Rough figures, taken from calculations and perturbed at random

## w-aluminium nitride, C substituting for N (C_N)
approximate hybrid DFT (HSE06) results
transition level above valence band (0/-1): 1.46 eV

## zinc-blende gallium monoarsenide, O–O complex (O_As–O_As)
approximate hybrid DFT (HSE06) results
remark: the host may rearrange around O_As–O_As(0)
transition level above valence band (+2/0): 0.76 eV

## monoclinic gallia, Ca–Li complex (Ca_Ga–Li_Ga)
approximate hybrid DFT (HSE06) results
transition level above valence band (-1/-2): 2.44 eV

## cuprite (dicopper oxide), Cl–H complex (Cl_O–H_i)
approximate hybrid DFT (HSE06) results
transition level above valence band (-1/-2): 2.27 eV

## C (carbon) in Fd-3m, N–vacancy complex (N_C–V_C)
approximate hybrid DFT (HSE06) results
transition level above valence band (-1/-2): 4.68 eV

## α-quartz silicon(IV) oxide, C–Ga complex (C_O–Ga_Si)
approximate hybrid DFT (HSE06) results
remark: C_O–Ga_Si(+1) has rearranged away from the named sites; C_O–Ga_Si can rearrange into a lower defect
transition level above valence band (+1/0): 3.94 eV

## HfZrO4 (hafnium zirconate) in Pc, W–vacancy complex (W_Hf–V_Hf), atomically ordered alloy
approximate hybrid DFT (HSE06) results
remark: W_Hf–v_Hf(-4) may not be converged; W_Hf–v_Hf(-5) may not be converged; W_Hf–v_Hf can rearrange into a lower defect; a level of W_Hf–v_Hf may be missing
transition level above valence band (-4/-5): 4.77 eV

## 4H-carborundum, Si monovacancy (V_Si)
approximate hybrid DFT (HSE06) results
remark: v_Si can rearrange into a lower defect
transition level above valence band (-2/-3): 2.48 eV

## wurtzite GaN in P63mc, C on N's site next to interstitial Li
approximate hybrid DFT (HSE06) results
transition level above valence band (+1/0): 0.23 eV

## hexagonal boron nitride, Al–C complex (Al_B–C_N)
approximate hybrid DFT (HSE06) results
transition level above valence band (0/-1): 3.18 eV

## m-hafnium dioxide, C–Si complex (C_O–Si_Hf)
approximate hybrid DFT (HSE06) results
transition level above valence band (+4/+3): 2.81 eV

## β-trisilicon tetranitride, B–Ge complex (B_Si–Ge_Si)
approximate hybrid DFT (HSE06) results
remark: some electrons of B_Si–Ge_Si(-3) may be the host's own
transition level above valence band (-1/-3): 5.08 eV